Machine-learning estimates, not calculations

Within ML-estimated r2SCAN+rVV10, HfSi2(010)/CrN(100) (remark: this method failed a lab check: work of separation) is found to have a work of separation of 2.18 J/m².

Within ML-estimated r2SCAN+rVV10, Ni2B(211)/fcc Co(100) is found to have a work of separation of 4.25 J/m².

Within ML-estimated r2SCAN+rVV10, Fd-3m PrPt2(110) on Pm-3m Cu3Au(100) is found to have a work of separation of 3.08 J/m².

Within ML-estimated r2SCAN+rVV10, V(100)/UO2F2(0001) (remark: this method failed a lab check: work of separation) is found to have a work of separation of 1.9 J/m².

LaRu2(111)/WC(10-10) was studied in ML-estimated r2SCAN+rVV10, where its work of separation equals 3.34 J/m².

ErSb(100)/SrTl(110) was studied in ML-estimated r2SCAN+rVV10, where its work of separation equals 1.04 J/m².

RuTe2(111)/Sr3P2O8(0001) was studied in ML-estimated r2SCAN+rVV10, where its work of separation equals 0.39 J/m².

Within ML-estimated r2SCAN+rVV10, AgInSe2(110)/TiS2(0001) is found to have a work of separation of 0.25 J/m².

Within ML-estimated r2SCAN+rVV10, NiCl2(0001)/cubic C(100) is found to have a work of separation of 0.66 J/m².

P63mc BeO(0001)A on R-3m Sr3V2O8(0001) was studied in ML-estimated r2SCAN+rVV10, where its work of separation equals 2.32 J/m².

Ag(100)/Cu(100) was studied in ML-estimated r2SCAN+rVV10, where its work of separation equals 2.77 J/m².

Within ML-estimated r2SCAN+rVV10, Ti3Se4(10-10)/CdP2(100) (remark: this method failed a lab check: work of separation) is found to have a work of separation of 0.91 J/m².